Estimated by a model fitted to DFT

Formula; Functional; Remark; Work of separation [J/m²]
hexagonal Tc (10-10) deposited on cubic LaTe (100); ML-r²SCAN+rVV10; -; 2.49
rhombohedral Bi (0001) deposited on TiSi2-type RuAl2 (001); ML-r²SCAN+rVV10; this method failed a lab check: work of separation; 1.42
hexagonal Hf5Si3 (10-10) deposited on tetragonal BiOF (001); ML-r²SCAN+rVV10; this method failed a lab check: work of separation; 2.26
tetragonal Fe2B (101) deposited on D0a TaNi3 (001); ML-r²SCAN+rVV10; -; 4.3
Ca (001)/TaN-ended TaN (0001) (ε-TaN type) interface; ML-r²SCAN+rVV10; this method has passed no lab check, and failed one on pairs that react; 3.05
monoclinic Pt5Se4 (001) deposited on B20 PdGa (100); ML-r²SCAN+rVV10; -; 1.54
AlB2-type ThNi2 (10-11) deposited on bcc Li (100); ML-r²SCAN+rVV10; -; 1.48
cubic ZrN (100) deposited on cubic MgPd (111); ML-r²SCAN+rVV10; -; 2.16
tetragonal MoO2 (001) deposited on tetragonal Sr4P2O (001); ML-r²SCAN+rVV10; this method failed a lab check: work of separation; 1.93
rock-salt LiI (100) deposited on cubic GeTe (100); ML-r²SCAN+rVV10; -; 0.39
bcc Nb (100) deposited on orthorhombic Ru2Si (001); ML-r²SCAN+rVV10; -; 4.94
tetragonal Nb4O5 (100) deposited on cubic HfN (100); ML-r²SCAN+rVV10; -; 3.33
D022 NbGa3 (001) deposited on α-MoGe2 (101); ML-r²SCAN+rVV10; -; 2.78
P63/mmc PtSn(10-10) on F-43m ZnS(100); ML-r²SCAN+rVV10; this method failed a lab check: work of separation; 1.24
cubic LaCd (110) deposited on tetragonal TmOI (001); ML-r²SCAN+rVV10; this method failed a lab check: work of separation; 0.87
wurtz-stannite Cu2ZnSiS4 (010) deposited on cubic HfO2 (111); ML-r²SCAN+rVV10; -; 0.71
tetragonal MoSi2 (110) deposited on α-BaCu2S2 (001); ML-r²SCAN+rVV10; this method failed a lab check: work of separation; 2.08
cubic Nb3Pt (110) deposited on orthorhombic Y3TaO7 (100); ML-r²SCAN+rVV10; this method failed a lab check: work of separation; 2.56
Pt(111) on MgB-ended MgB2(10−14) (aluminium diboride structure); ML-r²SCAN+rVV10; this method has passed no lab check, and failed one on pairs that react; 3.75
tetragonal Sn (101) deposited on cubic ZnSe (110); ML-r²SCAN+rVV10; this method failed a lab check: work of separation; 0.47
Fm-3m InTe(110) on Pnma YF3(010); ML-r²SCAN+rVV10; this method failed a lab check: work of separation; 0.4
rutile IrO2 (101) deposited on bcc Cr (110); ML-r²SCAN+rVV10; -; 5.11
cubic Pd3Sn (100) deposited on cubic YPd3 (110); ML-r²SCAN+rVV10; -; 3.11
In (101)/Sr-ended orthorhombic perovskite-type SrHfO3 (101) interface; ML-r²SCAN+rVV10; this method failed a lab check: a work of adhesion's change between two substrates; 0.71